Machine-learning estimates for materials that may not exist

With ML-r2SCAN, we obtain for Y$_{3}$CAsN (space group #164) a Drude plasma energy ħΩ_p of 3.32 eV.

Calculations on Ca2AsF (space group R-3m) with ML-r2SCAN yield a hole effective mass m$_{p}$* of 1.06 m₀.

Calculations on a (001) slab of Zn$_{2}$O$_{2}$(TeO$_{3}$) (space group #2) with ML-r2SCAN+U yield an IP of 7.40 eV.

With ML-r2SCAN, we obtain for HfZrMnCu$_{6}$Se$_{8}$ (space group #55) a bulk elastic modulus of 61 GPa.

Calculations on a (132) slab of Tb$_{2}$Ge$_{2}$O$_{7}$ (space group #12) with ML-r2SCAN (remark: 4f levels left out) yield an IP of 6.63 eV.

With ML-r2SCAN+rVV10 with HSE06 band edges, we obtain for the cubic Sr$_{3}$SnO(100)/TiO$_{2}$(112) [I4$_{1}$/amd] interface (remark: this method failed a lab check) an electron Schottky barrier of 0.18 eV.

With ML-HSE06, we obtain for LaCr(PO$_{4}$)$_{2}$ (space group #164) an optical dielectric constant of 3.20.

With ML-HSE06, we obtain for MgMn4Cr2O12 (space group C2) a predicted electronic band gap of 2.59 eV.

Calculations on K$_{2}$UTiN$_{4}$ (space group #10) with ML-r2SCAN yield a predicted electronic band gap of 1.03 eV.

Calculations on the NiSi/GaAs(110) contact with ML-r2SCAN yield a γ$_{int}$ of 1.31 J/m².

With ML-r2SCAN, we obtain for a (010) slab of Mg$_{7}$Pd$_{2}$Al$_{2}$ (space group #12) a surface formation energy of 1.01 J/m².

Calculations on PdZnBi (space group #216) with ML-r2SCAN yield a Drude plasma energy ħΩ_p of 6.56 eV.